Machine-learning estimates, not calculations

[ML-estimated hybrid DFT (HSE06)] Y3Al5O12 [Ia-3d], Ge migration by the interstitial mechanism, garnet, charge 0: migration barrier = 0.6 eV